crystal, symmetry, case, functional, E_f [eV]
ScZn2AsS2, "C2/c, #15", "neutral sulfur vacancy defect, S-rich regime", ML-r²SCAN+rVV10, 4.01
Ce3O2Se3, I4/mmm, "neutral O vacancy, O-rich", ML-r²SCAN, 6.00
Nb2(PO4)3, "Pbcn, #60", "neutral oxygen vacancy defect, O-rich regime", ML-r²SCAN, 4.28
YNiAsO, P4/nmm, "neutral Y vacancy, Y-rich", ML-r²SCAN, 6.94